Estimated by a model fitted to DFT

Formula; Space group; Case; Method; Remark; Result
cubic C (carbon); Fd-3m, cubic; pair made of a substitutional Au dopant and a substitutional Mg dopant (AuC–MgC); estimated HSE06 hybrid DFT; shallow levels aren't counted; charge-state transition level (2-/-) referenced to the VBM 3.77 eV
α-quartz silicon(IV) oxide; -; pair made of a C atom occupying an O lattice site and Li in an interstitial position (C_O–Li_i); estimated HSE06 hybrid DFT; shallow levels aren't counted; charge-state transition level (2+/3+) referenced to the VBM 1.06 eV
beta-Si3N4; P63/m; Ca on Si's site next to a vacancy of N; ML-HSE06 hybrid DFT; shallow levels aren't counted; charge-state transition level (+/2+) referenced to the VBM 0.28 eV
beta-Ga2O3; C2/m; Ca on Ga's site next to Mo on Ga's site; ML-estimated HSE06 hybrid DFT; shallow levels aren't counted; charge-state transition level (-/0) referenced to the VBM 3.61 eV